Machine-learning estimates, not calculations

Cu2O in Pn-3m, P_int^+3, cuprite by ML-estimated r2SCAN => hopping barrier for long-range diffusion 1.04 eV